Estimated by a model fitted to DFT

[estimated r2SCAN+rVV10] hexagonal Ti(0001)/monoclinic ScNbO4(010) interface (remark: this method failed a lab check: work of separation): work of separation = 2.91 J m-2
[estimated r2SCAN+rVV10] monoclinic TiO(201)/body-centered tetragonal In(110) interface: work of separation = 1.69 J m-2